{"formula": "film of WO3(001) [P4/nmm] on Ag2BaHfSe4(001) [I222]", "xc": "ML-r2SCAN+rVV10", "remark": "this method failed a lab check", "ideal work of separation (W_sep) [J/m²]": 0.6}
{"formula": "film of Au(100) [Fm-3m] on YSF(10-10) [P6_3/mmc], fit 2", "xc": "ML-r2SCAN+rVV10", "remark": "this method failed a lab check", "ideal work of separation (W_sep) [J/m²]": 0.5}
{"formula": "film of Ti5Al2C3(0001) [R-3m] on GaAs(110) [F-43m]", "xc": "ML-r2SCAN+rVV10", "remark": "this method failed a lab check", "ideal work of separation (W_sep) [J/m²]": 3.1}
{"formula": "film of HgCdTe2(100) [P-4m2] [zincblende (110)] on MoTe2(0001) [P6_3/mmc]", "xc": "ML-r2SCAN+rVV10", "remark": "this method failed a lab check", "ideal work of separation (W_sep) [J/m²]": 0.2}
{"formula": "film of TbMg(110) [Pm-3m] on CuS2(100) [Pa-3]", "xc": "ML-r2SCAN+rVV10", "remark": "this method failed a lab check", "ideal work of separation (W_sep) [J/m²]": 4.3}
{"formula": "R-3m KLaTe2(11-20) on Pmna PdP2O6(210)", "xc": "ML-r2SCAN+rVV10", "remark": "this method failed a lab check", "ideal work of separation (W_sep) [J/m²]": 1.3}
{"formula": "film of TiSi2(001) [Cmcm] on TbZn(111) [Pm-3m], fit 2", "xc": "ML-r2SCAN+rVV10", "remark": "this method failed a lab check", "ideal work of separation (W_sep) [J/m²]": 2.8}
{"formula": "film of Sn(110) [I4_1/amd] on Pr2O3(0001) [P-3m1], fit 3", "xc": "ML-r2SCAN+rVV10", "remark": "this method failed a lab check", "ideal work of separation (W_sep) [J/m²]": 0.6}
{"formula": "film of InP(110) [F-43m] on PbCl2(0001) [P6_3mc] [4H polytype], fit 2", "xc": "ML-r2SCAN+rVV10", "remark": "this method failed a lab check", "ideal work of separation (W_sep) [J/m²]": 0.2}
{"formula": "film of NiGe(101) [Pnma] on CaCd2P2(10-11) [P-3m1]", "xc": "ML-r2SCAN+rVV10", "remark": "this method failed a lab check", "ideal work of separation (W_sep) [J/m²]": 1.4}
{"formula": "P-6m2 WC(10-11) on R3m InGaZnO4(11-20)", "xc": "ML-r2SCAN+rVV10", "remark": "this method failed a lab check", "ideal work of separation (W_sep) [J/m²]": 2.6}
{"formula": "film of PrMg2(100) [Fd-3m] on Sb(0001) [R-3m]", "xc": "ML-r2SCAN+rVV10", "remark": "this method failed a lab check", "ideal work of separation (W_sep) [J/m²]": 1.6}
{"formula": "Pm-3m SmRh(110) on P63mc ZnO(0001)A", "xc": "ML-r2SCAN+rVV10", "remark": "this method failed a lab check", "ideal work of separation (W_sep) [J/m²]": 2.7}
{"formula": "film of HfH2(101) [I4/mmm] on WSe2(0001) [P6_3/mmc]", "xc": "ML-r2SCAN+rVV10", "remark": "this method failed a lab check", "ideal work of separation (W_sep) [J/m²]": 0.6}
{"formula": "film of Si(111) [Fd-3m] on AgInS2(110) [I-42d]", "xc": "ML-r2SCAN+rVV10", "remark": "this method failed a lab check", "ideal work of separation (W_sep) [J/m²]": 1.8}
{"formula": "film of MoP(10-11) [P-6m2] on CuAlSe2(101) [I-42d]", "xc": "ML-r2SCAN+rVV10", "remark": "this method failed a lab check", "ideal work of separation (W_sep) [J/m²]": 1.5}
{"formula": "film of Lu2Si2O7(110) [C2/m] on Bi2Al4O9(100) [Pbam]", "xc": "ML-r2SCAN+rVV10", "remark": "this method failed a lab check", "ideal work of separation (W_sep) [J/m²]": 0.8}
{"formula": "Fd-3m ScNi2(110) on F-43m SiC(110)", "xc": "ML-r2SCAN+rVV10", "remark": "this method failed a lab check", "ideal work of separation (W_sep) [J/m²]": 3.7}
{"formula": "Pbcn FeAl3Si2(001) on R-3m B(10-11)", "xc": "ML-r2SCAN+rVV10", "remark": "this method failed a lab check", "ideal work of separation (W_sep) [J/m²]": 3.5}
{"formula": "film of Sn(100) [I4_1/amd] on ZrIr3(110) [Pm-3m], fit 4", "xc": "ML-r2SCAN+rVV10", "remark": "this method failed a lab check", "ideal work of separation (W_sep) [J/m²]": 3.8}
{"formula": "film of SnO(001) [P4/nmm] on GaAs(110) [F-43m], fit 2", "xc": "ML-r2SCAN+rVV10", "remark": "this method failed a lab check", "ideal work of separation (W_sep) [J/m²]": 0.4}
{"formula": "film of C(100) [Fd-3m] on Ba2Bi2O5(100) [P2_1/c]", "xc": "ML-r2SCAN+rVV10", "remark": "this method failed a lab check", "ideal work of separation (W_sep) [J/m²]": 1.6}
{"formula": "P-3m1 MgO2H2(0001) on I4/mmm SrO2(001)", "xc": "ML-r2SCAN+rVV10", "remark": "this method failed a lab check", "ideal work of separation (W_sep) [J/m²]": 0.4}
{"formula": "film of TiAlN2(001) [P4/mmm] [rock salt (100)] on Sr3P2O8(01-12) [R-3m], fit 2", "xc": "ML-r2SCAN+rVV10", "remark": "this method failed a lab check", "ideal work of separation (W_sep) [J/m²]": 0.9}
{"formula": "film of ScPd3(100) [Pm-3m] on DyCl3(001) [Cmcm], fit 2", "xc": "ML-r2SCAN+rVV10", "remark": "this method failed a lab check", "ideal work of separation (W_sep) [J/m²]": 0.7}
{"formula": "Fm-3m Rh2P(110) on Pnma LaFeO3(100)", "xc": "ML-r2SCAN+rVV10", "remark": "this method failed a lab check", "ideal work of separation (W_sep) [J/m²]": 1.6}
{"formula": "film of Ca2V2O7(001) [P-1] on Sc2S3(001) [Fddd]", "xc": "ML-r2SCAN+rVV10", "remark": "this method failed a lab check", "ideal work of separation (W_sep) [J/m²]": 0.9}
{"formula": "film of Y3Ge4(001) [Cmcm] on CuGaS2(101) [I-42d]", "xc": "ML-r2SCAN+rVV10", "remark": "this method failed a lab check", "ideal work of separation (W_sep) [J/m²]": 1.5}
{"formula": "film of CuS(0001) [P6_3/mmc] on BaHCl(001) [P4/nmm]", "xc": "ML-r2SCAN+rVV10", "remark": "this method failed a lab check", "ideal work of separation (W_sep) [J/m²]": 0.5}
{"formula": "film of SrS2(112) [I4/mcm] on Au(111) [Fm-3m]", "xc": "ML-r2SCAN+rVV10", "remark": "this method failed a lab check", "ideal work of separation (W_sep) [J/m²]": 1.2}
{"formula": "film of TiAl3(101) [I4/mmm] on CoCr2O4(100) [Fd-3m]", "xc": "ML-r2SCAN+rVV10", "remark": "this method failed a lab check", "ideal work of separation (W_sep) [J/m²]": 3.2}
{"formula": "film of CaF2(110) [Fm-3m] on BeSiN2(010) [Pna2_1]", "xc": "ML-r2SCAN+rVV10", "remark": "this method failed a lab check", "ideal work of separation (W_sep) [J/m²]": 1.3}